Rough figures, taken from calculations and perturbed at random

According to approximate HSE06, Ga substituting for Si paired with Pt substituting for Si at nearest-neighbour distance in silicon has an equilibrium binding energy at mid-gap of 0.59 eV.

At the approximate HSE06 level, an extra, interstitial F atom beside Ba substituting for Hf in monoclinic HfO2 [P21/c] (remark: Ba_Hf–F_i can rearrange into a lower defect; the host may rearrange around Ba_Hf(0); F_i can rearrange into a lower defect) shows a binding energy (positive if they attract) (Ba_Hf(0) + F_i(-1) → Ba_Hf–F_i(-1)) of 1.82 eV.